Calculated results with some random noise added

quartz (SiO2) [P3221], Mg on Si's site next to interstitial Li; approximate HSE06 (remark: the host may rearrange around Mg_Si–Li_i(+2)); transition level above valence band (+2/+1): 0.39 eV
rock-salt TaC, vacancy-mediated Pt_Ta (V_Ta partner); approximate r2SCAN (remark: The search reached its limit of time before it had tried every likely hop, so a lower path is likelier than usual; The lowest form has the vacancy as far from the guest as the definition allows, so they may repel, and be kept together only by the definition); diffusion barrier (in all three dimensions): 4.54 eV
ZrO2, substitutional Sr on the Zr sublattice diffusing with a Zr vacancy in the -6 charge state, monoclinic; approximate r2SCAN (remark: The guest and the vacancy have formal charges of one sign, so they may repel, and be kept together only by the definition); kinetic barrier to long-range diffusion (along [0 1 0]): 3.38 eV
monoclinic HfO2, complex of the O vacancy and a vacant O site; approximate HSE06; pair binding energy (v_O(0) + v_O(+1) → v_O–v_O(+1)): 0.69 eV
β-Ga2O3 [C2/m], F-on-O substitution next to C substituting for O; approximate HSE06; binding energy of the -1 complex: 1.93 eV
wurtzite GaN, Cd_Ga substitution next to an iron atom occupying a gallium site; approximate HSE06; 0/-1 charge-state transition energy above the VBM: 0.69 eV
bixbyite In2O3, F on O's site next to a vacancy of In; approximate HSE06 (remark: the host may rearrange around F_O–v_In(+2); the host may rearrange around v_In(+1)); energy gain upon F_O(+1) + v_In(+1) → F_O–v_In(+2): 0.49 eV
diamond cubic Si [Fd-3m], phosphorus substituting for silicon next to phosphorus replacing a silicon atom; approximate HSE06; ε(+1/0) − E_V: 0.54 eV
anatase TiO2, N-on-O substitution directly beside substitutional F on the O site; approximate HSE06 (remark: F_O–N_O(+8) may not be converged; the host may rearrange around N_O(+7); N_O(+7) may not be converged); charge-conserving binding energy for F_O(+1) + N_O(+7) → F_O–N_O(+8): -1.83 eV
W [Im-3m], interstitial He diffusion, bcc; approximate r2SCAN; energy barrier for diffusion (excluding formation) (in all three dimensions): 0.06 eV
4H-SiC, nearest-neighbour configuration of the Ti_Si substitutional defect and the N interstitial; approximate HSE06 (remark: Ti_Si–N_i can rearrange into a lower defect); transition level above valence band (0/-1): 1.32 eV
beta-Si3N4 [P63/m], O at a site normally held by N as a nearest neighbour of a vacancy on the N sublattice; approximate HSE06; transition level above valence band (+2/0): 2.12 eV
zinc-blende ZnTe, P_Te-V_Te complex; approximate HSE06 (remark: P_Te–v_Te can rearrange into a lower defect; v_Te can rearrange into a lower defect); binding energy (positive if they attract) (between neutral defects): 1.12 eV
Hf0.5Zr0.5O2 in hafnia's polar orthorhombic form, with Hf and Zr in alternate (001) planes, Al_Hf-Al_Zr complex; approximate HSE06 (remark: the host may rearrange around Al_Hf–Al_Zr(0)); binding energy with pair and constituents neutral: 1.06 eV
GeO2, Ta(Ge) diffusing via V(Ge) carrying total charge -3, rutile; approximate r2SCAN; long-range migration barrier (along [0 0 1]): 4.35 eV
hexagonal La2O3, N on the O site; approximate HSE06; thermodynamic charge transition level (0/-1) from the valence band: 2.18 eV